Surrogate-model predictions

Within estimated r²SCAN+rVV10, Pnma PtSi(100) on I4/mmm NbGa3(101) is found to have a work of separation (WoS) of 3.14 J m⁻². N-terminated TaN(10−12) (tungsten carbide type) with a Ca(111) overlayer was studied in estimated r²SCAN+rVV10 (remark: this method has passed no lab check, and failed one on pairs that react), where its interfacial cleavage energy equals 2.7 J m⁻².